Estimates, from a fitted model

For each compound: ML-estimated thermal conductivity κ [W/(m K)]; ML-estimated bulk modulus [GPa]; ML-estimated Young's modulus [GPa]
hexagonal MoSe$_{1.7}$Te$_{0.3104}$S$_{0.0096}$ [P6$_{3}$/mmc, #194] = 15.5 47.1 80
Cr$_{2}$MnTi$_{3}$Ba$_{3}$S$_{13}$ = 0.81 48.1 64
Zr$_{0.9}$Ti$_{0.1}$SbRh = 7.9 135 170
AlNbO$_{5}$Sr = 2.30 115 157
ZnGeSb$_{2}$ = 7.4 57 72
CaBaSi = 1.31 33.0 47.0
SnCd$_{2}$S$_{4}$ = 1.44 48.6 51
Mg1.8Hg0.2Cd3Se5 = 1.87 51 41.8
Be$_{0.7}$Hg$_{0.3}$Te = 2.62 54 70
CuSbSeO = 1.16 79 79
Gd$_{0.88}$Yb$_{0.1}$Er$_{0.02}$V$_{0.6}$P$_{0.4}$O$_{4}$ = 4.93 133 134
Zr0.9Ti0.1GaCo = 5.8 138 185
CuCo0.32Sn1.68S4 = 1.14 66 73
Zn$_{2}$TeSe = 6.9 59 69
Al$_{2}$BaSiS$_{6}$ = 1.08 39.3 58
W0.9Te0.1O3 [P6/mmm] = 7.9 128 243